Rough figures, taken from calculations and perturbed at random

We ran approximate HSE06 on N on O's site next to Si on Al's site in θ-Al2O3 (space group C2/m) and found that its E_b (N_O^{-} + Si_Al^{+} -> (N_O–Si_Al)^{0}, isolated defects minus complex) is 1.13 eV. When C on Si's site next to interstitial H in diamond cubic Si (space group Fd-3m) is calculated with approximate HSE06, the transition level ε(0/-) measured from the VBM is 0.51 eV.